Estimated by a model fitted to DFT

## Pm-3m Ba3SnO(100) on P63/mmc Re(0001)
estimated r²SCAN+rVV10 results
work of interfacial separation: 2.19 J/m^2

## YP (100) [Fm-3m]/Li (110) [Im-3m] interface
estimated r²SCAN+rVV10 results
work of interfacial separation: 1.11 J/m^2

## P-6m2 LiPd(10-10) on F-43m CuI(100)
estimated r²SCAN+rVV10 results
remark: this method failed a lab check: work of separation
work of interfacial separation: 0.93 J/m^2

## Cmcm ZrSi2(010) on 4H SiC(11-20)
estimated r²SCAN+rVV10 results
remark: this method failed a lab check: work of separation
work of interfacial separation: 3.65 J/m^2